Estimated by a model fitted to DFT

According to ML-predicted HSE06, a complex of a vanadium interstitial and rhenium at the gallium position in 3C-gallium(III) phosphide (remark: shallow levels aren't counted) has a (3+/2+) charge transition level above the VBM of 0.15 eV. According to estimated HSE06, B on La's site next to Ti on La's site in hexagonal La2O3 (remark: shallow levels aren't counted) has an energy of the +3/+2 transition above the valence band top of 0.51 eV. According to surrogate HSE06, a nearest-neighbor pair of a Na_i interstitial and substitutional Ag on the Zn sublattice in zinc-blende ZnS (remark: shallow levels aren't counted) has a (+1/0) level measured from the valence band maximum of 0.19 eV. According to ML-estimated HSE06, C on O's site next to Mn on Si's site in orthorhombic Si2N2O (remark: shallow levels aren't counted) has a location of ε(0/-1) above the valence band edge of 2.81 eV. According to ML-predicted HSE06, the nearest-neighbour pair of substitutional Ca on the Hf site and one Na atom in place of a host Hf atom in monoclinic HfO2 (remark: shallow levels aren't counted) has a transition level above valence band (0/-1) of 0.88 eV. At the surrogate HSE06 level, the first-neighbour pair formed by Pd at a site normally held by Si and Au on the Si sublattice in c-Si (remark: shallow levels aren't counted) shows a ε(-1/-2) referenced to the valence band edge of 1.08 eV. At the estimated HSE06 level, the first-neighbour pair formed by substitutional P on the O site and Mg substituting for Hf in HfZrO4 [Pc] (an ordered alloy) (remark: shallow levels aren't counted) shows a (+5/+3) level measured from the valence band maximum of 1.57 eV. According to ML-HSE06, a complex of a Cu atom occupying an In site and an extra, interstitial Co atom in bixbyite In2O3 [Ia-3] (remark: shallow levels aren't counted) has a thermodynamic +1/0 level above the valence band of 1.78 eV.